A fitted model's guesses for real and hypothetical materials

| Formula | Symmetry | Functional | Effective hole mass for density of states calculations [m_e] |
|---|---|---|---|
| NaSeH | Ama2 | ML-DFT (r2SCAN) | 1.68 |
| Sr5Si2P6 | Pbam | ML-DFT (r2SCAN) | 1.32 |